A fitted model's guesses for materials that may not exist (not first-principles results)

ML-r2SCAN+rVV10 with HSE06 band edges gives the Zn(0001)/1L Bi2Te3 junction (remark: this method failed a lab check) an electron barrier of -0.67 eV.
ML-r2SCAN+rVV10 with HSE06 band edges predicts that monolayer α-In2Se3 (octahedral In down) on Al(100) (remark: this method failed a lab check) has an electron barrier of -0.01 eV.
ML-r2SCAN+rVV10 with HSE06 band edges predicts that the Au(110)/1L TiS3 junction (remark: this method failed a lab check) has an electron barrier of 0.22 eV.
ML-r2SCAN+rVV10 with HSE06 band edges gives the Tl(10-10)/1L h-BN junction (remark: this method failed a lab check) an electron barrier of 2.29 eV.